# Approximate values from a learned model (not calculations)

ML-DFT-r2SCAN run on Y4Au3Ge (Amm2) finished: shear modulus G = 31.2 GPa
ML-r²SCAN+rVV10 run on C₂₂H₂₈I₆O₈Zn (P1̄) finished: shear modulus G = 5.5 GPa
an ML model of a dielectric-dependent hybrid+SOC run on KTaO3/PbZr0.75Hf0.25O3 on SrTiO3(001) (remark: this method failed a lab check) finished: valence-band edge of the first layer above that of the second layer = -1.11 eV
ML-DFT-r2SCAN run on Y₂Ru₃Si₃ (P4̄3m) finished: estimated band gap = 0.00 eV
ML-DFT-r2SCAN run on Tb₂MnAs₆ (Fm3̄m) finished: shear modulus G = 32.1 GPa
ML-DFT-HSE06 run on SrPtBi₂ (Cmmm) finished: estimated band gap = 0.00 eV
ML-DFT-r2SCAN run on Tl₅AuF₂ (I4/mmm) finished: incompressibility = 27.6 GPa
ML-r²SCAN+rVV10 run on P-4m2 AlInAs2(100) [zincblende (110)] on I-42d CuInTe2(001) (remark: this method failed a lab check) finished: ideal work of separation (W_sep) = 0.86 J m-2